* Ag2 As1 O6 V1 (P-1), Ti atom occupying a vanadium lattice site, in the growth limit that most favours this defect: ML-r²SCAN with HSE06 band edges (remark: further charges may be stable) defect formation energy with EF halfway between the VBM and CBM 1.20 eV
* Cs3Sc4Tl3Te10Se2 (I222), Te vacancy, in the growth that favours it most: ML-r²SCAN+rVV10 with HSE06 band edges (remark: further charges may be stable) defect formation energy with EF halfway between the VBM and CBM 1.12 eV
* Ni5ZnO6 (C2/m), N on O's site, in the growth that favours it most: ML-r²SCAN with HSE06 band edges (remark: further charges may be stable) defect formation energy with EF halfway between the VBM and CBM 2.19 eV
* Bi1 S2 (C2/m), Cl interstitial defect, in the growth limit that most favours this defect: ML-r²SCAN+rVV10 with HSE06 band edges (remark: further charges may be stable) defect formation energy with EF halfway between the VBM and CBM 1.52 eV
* Ge1 O5 Sn3 (P2₁), Rh atom occupying a Sn lattice site: an ML model of the study of a defect (r²SCAN, against HSE06's band edges) (remark: further charges may be stable) defect formation energy (DFE) with EF at the center of the band gap, under defect-favoring growth conditions 2.02 eV
* Cd1 Se3 Zn2 (Cc), Sb atom occupying a Se lattice site: an ML model of the study of a defect (r²SCAN+rVV10, against HSE06's band edges, with one trapped carrier's self-interaction removed) (remark: further charges may be stable) defect formation energy (DFE) with EF at the center of the band gap, under defect-favoring growth conditions 1.19 eV
* K2 Sn1 Te3 (P1), Mg atom occupying a Sn lattice site, in the growth limit that most favours this defect: ML-r²SCAN+rVV10 with HSE06 band edges (remark: further charges may be stable) defect formation energy with EF halfway between the VBM and CBM 1.13 eV
* Nd2TiO5 (P21/c), interstitial Nd, in the growth that favours it most: ML-r²SCAN with HSE06 band edges (remark: further charges may be stable) defect formation energy with EF halfway between the VBM and CBM 0.25 eV
* Ba2Ti2Si3O12 (P213), Nd on Ba's site, in the growth that favours it most: ML-r²SCAN with HSE06 band edges (remark: further charges may be stable) defect formation energy with EF halfway between the VBM and CBM -0.94 eV
* Ca1 Ga2 Se4 (Fddd), La atom occupying a Ca lattice site, in the growth limit that most favours this defect: ML-r²SCAN with HSE06 band edges (remark: further charges may be stable) defect formation energy with EF halfway between the VBM and CBM 0.03 eV
* TmAgSe2 (P212121), Pm on Tm's site, in the growth that favours it most: ML-r²SCAN with HSE06 band edges (remark: further charges may be stable) defect formation energy with EF halfway between the VBM and CBM 0.09 eV
* In2 S1 Se2 (Pnma), N atom occupying a S lattice site: an ML model of the study of a defect (r²SCAN+rVV10, against HSE06's band edges) (remark: further charges may be stable) defect formation energy (DFE) with EF at the center of the band gap, under defect-favoring growth conditions 2.90 eV